Estimated by a model fitted to DFT

According to surrogate HSE06 hybrid DFT, a Mo atom occupying a Ga lattice site adjacent to a Li atom occupying a Ga lattice site in β-gallium oxide has a binding energy (positive if they attract) (Li_Ga(-2) + Mo_Ga(+2) → Li_Ga–Mo_Ga(0)) of 1.9 eV.

According to ML-predicted HSE06 hybrid DFT, the C interstitial adjacent to a Fe atom occupying a Ga lattice site in wurtzite gallium nitride has a binding energy (positive if they attract) (between neutral defects) of 0.96 eV.

At the ML-predicted HSE06 hybrid DFT level, a Na atom occupying a Ge lattice site adjacent to a Be atom occupying a Ge lattice site in rutile germanium dioxide (P4₂/mnm) shows a binding energy (positive if they attract) (between neutral defects) of 1.97 eV.

At the ML-predicted HSE06 hybrid DFT level, an Y atom occupying a Zr lattice site adjacent to a Cd atom occupying a Zr lattice site in ordered Hf₀.₅Zr₀.₅O₂ (Pc) (alloy in an ordered configuration) shows a binding energy (positive if they attract) (between neutral defects) of 0.65 eV.

According to ML-predicted HSE06 hybrid DFT, Br on N's site next to Ga on Al's site in wurtzite AlN (P63mc) has a binding energy (positive if they attract) (Fermi level at mid-gap) of 0.12 eV.

According to estimated HSE06 hybrid DFT, a C vacancy defect adjacent to a Cl atom occupying a C lattice site in 3C-silicon carbide (F4̄3m) has a binding energy (positive if they attract) (Cl_C(+1) + v_C(0) → Cl_C–v_C(+1)) of 1.92 eV.

At the ML-estimated HSE06 hybrid DFT level, a Si atom occupying a W lattice site adjacent to a La atom occupying a W lattice site in 2H-tungsten diselenide shows a binding energy (positive if they attract) (Fermi level at the conduction band's bottom) of -0.73 eV.

According to estimated HSE06 hybrid DFT, interstitial C adjacent to substitutional Pt in carbon (C) (Fd3̄m) has a binding energy (positive if they attract) (Pt_C(+1) + C_i(+1) → Pt_C–C_i(+2)) of 3.35 eV.

At the surrogate HSE06 hybrid DFT level, Be on Ga's site next to N on Sb's site in zinc-blende GaSb (F-43m) shows a binding energy (positive if they attract) (between neutral defects) of 0.01 eV.

At the estimated HSE06 hybrid DFT level, the Cr interstitial adjacent to a Hf atom occupying a Zn lattice site in zinc-blende ZnSe (F4̄3m) shows a binding energy (positive if they attract) (Hf_Zn(0) + Cr_i(0) → Hf_Zn–Cr_i(0)) of 0.65 eV.

At the ML-HSE06 hybrid DFT level, substitutional vanadium adjacent to substitutional Ti in diamond cubic silicon (Fd3̄m) shows a binding energy (positive if they attract) (Ti_Si(0) + vanadium_Si(+1) → Ti_Si–vanadium_Si(+1)) of 0.44 eV.

At the surrogate HSE06 hybrid DFT level, Sn on Ti's site next to interstitial C in anatase TiO2 (I41/amd) shows a binding energy (positive if they attract) (Fermi level at mid-gap) of 0.1 eV.